Calculated results with some random noise added

approximate HSE06 run on corundum (alumina), substitutional Ge on the Al site adjacent to substitutional Zn on the Al site finished: binding energy (positive if they attract) (between neutral defects) = 5.62 eV